At the ML-DFT (r2SCAN) level, Sr2YMoO6 in Fm-3m shows a bulk modulus K of 152 GPa.
At the ML-DFT (r2SCAN) level, La3RhCs4S8 in #166 shows an E_f of -1.82 eV/atom.
At the ML-DFT (r2SCAN) level, Na2La5O12 in #12 (remark: without LO-TO splitting) shows a highest phonon wavenumber at q = 0 (without LO–TO splitting) of 924 1/cm.
According to ML-DFT (r2SCAN), a neutral Pt vacancy in Pt2O in P-31m (Pt-rich) has a formation energy E_f of 0.29 eV.
At the ML-DFT (r2SCAN) level, CuMg3Sr3F14 in #2 (temperature: 300 K) shows a lattice thermal conductivity without isotope scattering of 1.96 W/(m K).
At the ML-DFT (r2SCAN) level, the (201) surface of LaCrN2 in Cmce shows a work function Φ of 2.93 eV.
At the ML-r2SCAN+rVV10 level, TiN(001) on LiGaO2(010) (β-NaFeO2 structure) (remark: this method failed a lab check) shows an ideal work of separation of 1.43 J/m^2.
At the ML-r2SCAN+rVV10 level, amorphous Ni0.07Ge0.21As0.11Te0.61 (remark: a learned potential made the glass) shows a dens. of 5.39 g/cm3.
At the ML-DFT (r2SCAN) level, Zn2Li3F7(110) in #36 (from the bulk band edges) shows an ionization energy of 7.94 eV.
At the ML-r2SCAN, quasi-harmonic to first order level, Al2Ca4Sb2Se3 in #166 shows a mean linear thermal expansion coefficient at room temperature from r2SCAN of 12.6 ppm/°C.
At the ML-r2SCAN+rVV10 level, P4/mmm TiAl(101) on Pnma Cd2GeAs4(001) (remark: this method failed a lab check) shows an ideal work of separation of 1.87 J/m^2.
According to ML-r2SCAN, quasi-harmonic to first order, La3RhNTe in P21/m has a mean linear thermal expansion coefficient at room temperature from r2SCAN of 10.7 ppm/°C.
According to ML-HSE06 with spin–orbit coupling, Ge0.96875Sn0.03125/Ge0.90625Sn0.09375 on Si0.75Ge0.25(001) (remark: this method failed a lab check) has an electron barrier from Ge0.96875Sn0.03125 into Ge0.90625Sn0.09375 of -0.08 eV.
According to ML-DFT (r2SCAN), Cr3SiS in #191 has an E_f of -0.29 eV/atom.
At the ML-HSE06 with spin–orbit coupling level, Zn0.25Cd0.75Se/Hg0.1875Cd0.125Mg0.6875Se on ZnTe(001) (remark: this method failed a lab check) shows an electron barrier from Zn0.25Cd0.75Se into Hg0.1875Cd0.125Mg0.6875Se of 0.34 eV.
According to ML-r2SCAN+U+rVV10, Co3CdMn8UO24 in #146 has a bulk modulus K of 146 GPa.